Output of a DFT surrogate for known or invented materials:

We ran ML-r²SCAN+rVV10 with HSE06 band edges on a film of Pt₃Sn(111) on baddeleyite-structured ZrO₂(111) and found that its electron barrier height is 1.85 eV.
We ran ML-r²SCAN+rVV10 with HSE06 band edges on a film of Au(001) on PbO(001) and found that its electron barrier height is 0.97 eV.
When Cu(001) on BAs(110) (zinc blende structure) is calculated with ML-r²SCAN+rVV10 with HSE06 band edges, the electron barrier height is 1.50 eV.
We ran ML-r²SCAN+rVV10 with HSE06 band edges on a film of Ag(001) on 4H-structured SiC(101̄0) and found that its electron barrier height is 1.75 eV.
When a film of Pb(001) on diamond-structured C(001) is calculated with ML-r²SCAN+rVV10 with HSE06 band edges, the electron barrier height is 4.36 eV.
We ran ML-r²SCAN+rVV10 with HSE06 band edges on a film of Pt₃Sn(111) on Bi₂O₃(1̄01) and found that its electron barrier height is 1.87 eV.
When a film of TiAl(101) on Y₂Si₂O₇(110) is calculated with ML-r²SCAN+rVV10 with HSE06 band edges, the electron barrier height is 1.82 eV.
We ran ML-r²SCAN+rVV10 with HSE06 band edges on W(110) on Ga2O3(11−20) (corundum structure) and found that its electron barrier height is 0.45 eV.
When a film of Cr(110) on LiF(001) is calculated with ML-r²SCAN+rVV10 with HSE06 band edges, the electron barrier height is 5.62 eV.
We ran ML-r²SCAN+rVV10 with HSE06 band edges on W(110) on SnO2(110) (rutile structure) and found that its electron barrier height is -0.35 eV.
We ran ML-r²SCAN+rVV10 with HSE06 band edges on a film of Cu(111) on CaWO₄(112) and found that its electron barrier height is 1.39 eV.
We ran ML-r²SCAN+rVV10 with HSE06 band edges on Tl(0001) on ZrO2-ended BaZrO3(001) (cubic perovskite structure) and found that its electron barrier height is 1.48 eV.